NaZr2(PO4)3 (P-1, no. 2); ML-r2SCAN meta-GGA; estimated derivative of the band gap with respect to ln V: -2.74 eV
C4H4CuN3O3 (Pnma, no. 62); ML-r2SCAN+rVV10; estimated derivative of the band gap with respect to ln V: 0.83 eV
CsNa2Mo3O6 (P-3m1, no. 164); ML-r2SCAN+U; estimated derivative of the band gap with respect to ln V: -1.34 eV
Ca22Y5TiCo6O42 (P-1, no. 2); ML-r2SCAN+U; estimated derivative of the band gap with respect to ln V: 1.20 eV
Ca3SnTe4 (Pmn2_1, no. 31); ML-r2SCAN+rVV10; estimated derivative of the band gap with respect to ln V: 3.88 eV
C3H15Cl3MnBrO3P (P2_1, no. 4); ML-r2SCAN+rVV10; estimated derivative of the band gap with respect to ln V: -0.30 eV
KTlBr4 (Pnna, no. 52); ML-r2SCAN+rVV10; estimated derivative of the band gap with respect to ln V: 1.16 eV
SrCaTi2O6 (Amm2, no. 38); ML-r2SCAN meta-GGA; estimated derivative of the band gap with respect to ln V: 0.23 eV
Cu2FeGeTe2S2 (C2, no. 5); ML-r2SCAN meta-GGA; estimated derivative of the band gap with respect to ln V: 0.28 eV
MgSc2S4 (Pnma, no. 62); ML-r2SCAN meta-GGA; estimated derivative of the band gap with respect to ln V: 1.64 eV
CuIn5Se4S4 (P-42m); ML-r2SCAN+rVV10; estimated derivative of the band gap with respect to ln V: -1.19 eV
NaVF6 (P4_2/mcm, no. 132); ML-r2SCAN meta-GGA; estimated derivative of the band gap with respect to ln V: -0.07 eV